Crystal & Functional & Schottky barrier Φ$_n$ [eV] \\
\hline
CuZn(110) on CaTiO3(001) (orthorhombic perovskite structure) & ML-r2SCAN+rVV10 with HSE06 band edges & 0.27 \\
Pb(111) on a Ta$_2$O$_5$(111) (B-type pentoxide structure) substrate & ML-r2SCAN+rVV10 with HSE06 band edges & 0.88 \\
Ni(111) on a LaInO$_3$(010) (orthorhombic perovskite structure) substrate & ML-r2SCAN+rVV10 with HSE06 band edges & 1.99 \\
Pb(111) on a SnO$_2$(101) (rutile structure) substrate & ML-r2SCAN+rVV10 with HSE06 band edges & -0.24 \\
Ag(001) on a Sr$_2$TiO$_4$(001) (K2NiF4 structure) substrate & ML-r2SCAN+rVV10 with HSE06 band edges & 1.19 \\
CuAu(101) on a BaO-terminated BaZrO$_3$(001) (cubic perovskite structure) substrate & ML-r2SCAN+rVV10 with HSE06 band edges & 2.30 \\
AgMg(110) on a BaO-terminated BaTiO$_3$(001) (cubic perovskite structure) substrate & ML-r2SCAN+rVV10 with HSE06 band edges & 0.56 \\
Ir(111) on BaWO4(001) (scheelite structure) & ML-r2SCAN+rVV10 with HSE06 band edges & 2.54 \\
Ir(111) on a Sr-terminated SrHfO$_3$(101) (orthorhombic perovskite structure) substrate & ML-r2SCAN+rVV10 with HSE06 band edges & 3.07 \\
Au(111) on a Nb$_2$O$_5$(111) (B-type pentoxide structure) substrate & ML-r2SCAN+rVV10 with HSE06 band edges & 0.96 \\
CuAu(101) on a Sr-terminated SrHfO$_3$(010) (orthorhombic perovskite structure) substrate & ML-r2SCAN+rVV10 with HSE06 band edges & 3.04 \\
Ir(001) on LaInO3(001) (orthorhombic perovskite structure) & ML-r2SCAN+rVV10 with HSE06 band edges & 1.80 \\
CuAu(101) on a HfO$_2$(001) (tetragonal zirconia structure) substrate & ML-r2SCAN+rVV10 with HSE06 band edges & 1.89 \\
Ni(111) on CaWO4(001) (scheelite structure) & ML-r2SCAN+rVV10 with HSE06 band edges & 1.36 \\
W(110) on a Na$_2$O(111) (antifluorite structure) substrate & ML-r2SCAN+rVV10 with HSE06 band edges & 2.50 \\
Cr(110) on a La$_2$O$_3$(0001) (A-type sesquioxide structure) substrate & ML-r2SCAN+rVV10 with HSE06 band edges & 1.09 \\